# Machine-learning estimates for materials that may not exist

At the ML-r2SCAN level, La2OS2 [Pnma] (at 300 K) shows an isotopically pure lattice thermal conductivity of 3.0 W/(m K).
At the ML-r2SCAN level, vanadia [No. 19] (at 300 K) shows an isotopically pure lattice thermal conductivity of 2.8 W/(m K).
At the ML-r2SCAN+rVV10 level, Mg<sub>3</sub>HgCd<sub>2</sub>Sb<sub>12</sub> [No. 148] shows a mean lattice thermal conductivity with one isotope of each element at 300 K by the Boltzmann equation in r2SCAN of 0.9 W/(m K).
At the ML-r2SCAN level, Cs3K2Si10P15 [P21/c] (temperature: 300) shows a mean lattice thermal conductivity with one isotope of each element at 300 K by the Boltzmann equation in r2SCAN of 0.9 W/(m K).
According to ML-r2SCAN, Ba2Fe2O5 [P-1] (at 300 K) has an isotopically pure lattice thermal conductivity of 1.8 W/(m K).
At the ML-r2SCAN level, Sr<sub>2</sub>Zr<sub>3</sub>O<sub>8</sub> [No. 12] shows a mean lattice thermal conductivity with one isotope of each element at 300 K by the Boltzmann equation in r2SCAN of 6 W/(m K).
At the ML-r2SCAN+D4 level, InSiS [R-3m] (temperature: 300) shows a mean lattice thermal conductivity with one isotope of each element at 300 K by the Boltzmann equation in r2SCAN of 20 W/(m K).
At the ML-r2SCAN+rVV10 level, K<sub>4</sub>BeSb<sub>2</sub> [No. 166] (at 300 K) shows an isotopically pure lattice thermal conductivity of 1.2 W/(m K).
At the ML-r2SCAN+rVV10 level, Na<sub>2</sub>MgGeTe<sub>4</sub> [No. 121] shows a mean lattice thermal conductivity with one isotope of each element at 300 K by the Boltzmann equation in r2SCAN of 0.7 W/(m K).
According to ML-r2SCAN+rVV10, LaMg<sub>3</sub>P<sub>3</sub> [No. 194] has a mean lattice thermal conductivity with one isotope of each element at 300 K by the Boltzmann equation in r2SCAN of 5 W/(m K).
At the ML-r2SCAN+rVV10 level, Mn<sub>2</sub>BeSi<sub>3</sub> [No. 109] (at 300 K) shows an isotopically pure lattice thermal conductivity of 25 W/(m K).
At the ML-r2SCAN level, Cs<sub>2</sub>Ce<sub>2</sub>SiP<sub>6</sub> [No. 72] shows a mean lattice thermal conductivity with one isotope of each element at 300 K by the Boltzmann equation in r2SCAN of 1.7 W/(m K).